Estimates for ideal, clean interfaces

surrogate r2SCAN+rVV10 run on rock salt-type TiN(110) covered by Hf(0001) (remark: this method has passed no lab check, and failed one on pairs that react) finished: work of separation = 4.07 J/m²
surrogate r2SCAN+rVV10 run on P4/mmm MnPt(001) on Cmce CoGe2(111) finished: work of separation = 3.46 J/m²
surrogate r2SCAN+rVV10 run on P2₁/m PbTi₃O₇(100) with a P6₃/mmc Ti(0001) overlayer (remark: this method failed a lab check: work of separation) finished: work of separation = 3.01 J/m²
surrogate r2SCAN+rVV10 run on I-42m V₃S(110) with a P2₁/m MoTe₂(001) overlayer finished: work of separation = 1.38 J/m²
surrogate r2SCAN+rVV10 run on Fm-3m LaP(100) with a Pm-3m FeCo(110) overlayer (remark: this method failed a lab check: work of separation) finished: work of separation = 2.17 J/m²
surrogate r2SCAN+rVV10 run on Fm-3m PbS(100) with a Fm-3m ThP(100) overlayer (remark: this method failed a lab check: work of separation) finished: work of separation = 1.47 J/m²
surrogate r2SCAN+rVV10 run on P4/mbm Ta₃B₂(110) with a Fm-3m PtSn₂(110) overlayer finished: work of separation = 3.3 J/m²
surrogate r2SCAN+rVV10 run on Pm-3m Ni3Ge(111) on Fm-3m ThGe(100) finished: work of separation = 2.87 J/m²
surrogate r2SCAN+rVV10 run on Pm-3m CsBr(100) with a Fm-3m NdS(100) overlayer (remark: this method failed a lab check: work of separation) finished: work of separation = 0.26 J/m²
surrogate r2SCAN+rVV10 run on Cmcm La₃TaO₇(110) with a Fd-3m Ge(111) overlayer finished: work of separation = 1.57 J/m²
surrogate r2SCAN+rVV10 run on Pnnm PtGe₂(010) with a Fm-3m Ca(110) overlayer finished: work of separation = 2.59 J/m²
surrogate r2SCAN+rVV10 run on Pnnm InS(100) with a F-43m BeTe(110) overlayer finished: work of separation = 0.27 J/m²
surrogate r2SCAN+rVV10 run on Pb(111) on Nb2C(0001) (anti-CdI2 structure) (remark: this method has passed no lab check, and failed one on pairs that react) finished: work of separation = 2.65 J/m²
surrogate r2SCAN+rVV10 run on P-3m1 Ba3MgNb2O9(11-20) on F-43m InP(110) finished: work of separation = 0.89 J/m²
surrogate r2SCAN+rVV10 run on Pm-3m NbIr3(100) on Pm-3m SmRh(100) finished: work of separation = 5.06 J/m²
surrogate r2SCAN+rVV10 run on Pmn2₁ Ag₃PS₄(100) with a Pm-3n V₃Ge(100) overlayer (remark: this method failed a lab check: work of separation) finished: work of separation = 2.7 J/m²
surrogate r2SCAN+rVV10 run on I4₁/amd Sn(110) with an I4/mmm WSi₂(101) overlayer finished: work of separation = 2.09 J/m²
surrogate r2SCAN+rVV10 run on P4/nmm SrTiN₂(001) with a Pmc2₁ AlInN₂(010) [wurtzite (10-10)] overlayer finished: work of separation = 1.03 J/m²
surrogate r2SCAN+rVV10 run on ZrO₂(001) (tetragonal zirconia type) covered by Tl(0001) (remark: this method failed a lab check: a work of adhesion's change between two substrates) finished: work of separation = 0.47 J/m²
surrogate r2SCAN+rVV10 run on C49-type HfSi₂(111) covered by Re(0001) (remark: this method has passed no lab check, and failed one on pairs that react) finished: work of separation = 4.23 J/m²
surrogate r2SCAN+rVV10 run on P63/mcm Zr5Si3(10-10) on P63/mmc Hf3Al3C5(0001) finished: work of separation = 3.01 J/m²
surrogate r2SCAN+rVV10 run on P-6m2 NbN(10-11) with a Pm-3m RuAl(100) overlayer finished: work of separation = 5.07 J/m²
surrogate r2SCAN+rVV10 run on P2₁/c Ca₃WO₆(10-1) with a Pm-3m ScPt(110) overlayer (remark: this method failed a lab check: work of separation) finished: work of separation = 2.08 J/m²
surrogate r2SCAN+rVV10 run on Pnma LaYO₃(100) with a C2/m BaBiO₃(10-1) overlayer finished: work of separation = 1.69 J/m²
surrogate r2SCAN+rVV10 run on Fm-3m Au(110) with a Pnma TiB(210) overlayer finished: work of separation = 3.16 J/m²
surrogate r2SCAN+rVV10 run on P6/mmm ThNi₂(0001) with a Pnnm Zr₂Se(100) overlayer finished: work of separation = 3.05 J/m²
surrogate r2SCAN+rVV10 run on P63mc AlN(10-10) on Pnma SrCO3(001) finished: work of separation = 2.11 J/m²
surrogate r2SCAN+rVV10 run on P6₃/mmc Be(0001) with a Fd-3m SrPd₂(100) overlayer finished: work of separation = 2.88 J/m²
surrogate r2SCAN+rVV10 run on zircon-type YVO₄(110) covered by RuAl(110) (remark: this method failed a lab check: a work of adhesion's change between two substrates) finished: work of separation = 1.06 J/m²
surrogate r2SCAN+rVV10 run on VSi-terminated A15-type V₃Si(001) covered by Ga(010) (remark: this method has passed no lab check, and failed one on pairs that react) finished: work of separation = 2.98 J/m²
surrogate r2SCAN+rVV10 run on Fd-3m NdMg₂(110) with a Fd-3m PrMg₂(110) overlayer finished: work of separation = 2.2 J/m²
surrogate r2SCAN+rVV10 run on valentinite-type Sb₂O₃(100) covered by RuAl(110) (remark: this method failed a lab check: a work of adhesion's change between two substrates) finished: work of separation = 0.81 J/m²